Compound & Space group & Functional & 66 component of the elastic stiffness tensor in Voigt notation [GPa] \\
\hline
orthorhombic AgCu$_{5}$ & Cmmm & ML-DFT (r2SCAN) & 72.3 \\